Estimated by a model fitted to DFT

We ran estimated r2SCAN+rVV10 on Cu3Au(111) grown on Mo2GaC(0001) and found that its separation work is 4.06 J/m2. We ran estimated r2SCAN+rVV10 on PtGe2(101) grown on AgScO2(01-12) (remark: this method failed a lab check: work of separation) and found that its separation work is 1.13 J/m2. We ran estimated r2SCAN+rVV10 on FePt(101) grown on Zr5Si3(0001) and found that its separation work is 3.56 J/m2. When Ta(110) grown on PtAl(110) is calculated with estimated r2SCAN+rVV10, the separation work is 4.13 J/m2. We ran estimated r2SCAN+rVV10 on Cr(110) on La2SiO5(100) (X1 oxyorthosilicate structure) (remark: this method failed a lab check: a work of adhesion's change between two substrates) and found that its ideal work of separation (W_sep) is 1.41 J/m2. We ran estimated r2SCAN+rVV10 on Sn(100) grown on Pt(110) and found that its separation work is 3.7 J/m2. When Pm-3n V3Sn(110) on Pm-3m FeRh(110) is calculated with estimated r2SCAN+rVV10, the separation work is 4.73 J/m2. We ran estimated r2SCAN+rVV10 on NiAs(10-10) grown on Ta(100) and found that its separation work is 3.87 J/m2. We ran estimated r2SCAN+rVV10 on cubic GeTe(111) grown on BeO(11-20) and found that its separation work is 0.3 J/m2. When PdGe(111) grown on NbPd3(101) is calculated with estimated r2SCAN+rVV10, the separation work is 3.59 J/m2. We ran estimated r2SCAN+rVV10 on cubic La(100) grown on Mg2NF(100) (remark: this method failed a lab check: work of separation) and found that its separation work is 1.34 J/m2. When R-3m Bi2Te2S(0001) on Pmn21 Ag3AsS4(010) is calculated with estimated r2SCAN+rVV10, the separation work is 0.3 J/m2. When LuPd(111) grown on BaNbO3(111) is calculated with estimated r2SCAN+rVV10, the separation work is 2.67 J/m2. When NdPt2(110) grown on GdScO3(001) is calculated with estimated r2SCAN+rVV10 (remark: this method failed a lab check: work of separation), the separation work is 1.96 J/m2. We ran estimated r2SCAN+rVV10 on Os(0001) grown on Pd7Se2(001) and found that its separation work is 3.31 J/m2. When I4/mmm In(101) on Pm-3m NbO(100) is calculated with estimated r2SCAN+rVV10, the separation work is 2.43 J/m2. We ran estimated r2SCAN+rVV10 on Pr2O2Te(101) grown on CsCl(110) and found that its separation work is 0.42 J/m2. We ran estimated r2SCAN+rVV10 on Ni3Sn4(100) grown on KTbS2(0001) (remark: this method failed a lab check: work of separation) and found that its separation work is 0.45 J/m2. When YbPd(110) grown on MnGa(001) is calculated with estimated r2SCAN+rVV10, the separation work is 2.59 J/m2. We ran estimated r2SCAN+rVV10 on P6/mmm NbAu2(10-11) on P21/c Co2Al9(101) and found that its separation work is 3.22 J/m2. When R-3m CuInO2(11-20) on P63/m Ba4Ta2O9(10-10) is calculated with estimated r2SCAN+rVV10, the separation work is 0.76 J/m2. We ran estimated r2SCAN+rVV10 on Fm-3m RbI(100) on Fm-3m CaF2(110) and found that its separation work is 0.26 J/m2. When TiC(100) grown on RuAl(110) is calculated with estimated r2SCAN+rVV10, the separation work is 3.51 J/m2. When Rh(111) grown on KNbO3(100) is calculated with estimated r2SCAN+rVV10 (remark: this method failed a lab check: work of separation), the separation work is 0.52 J/m2.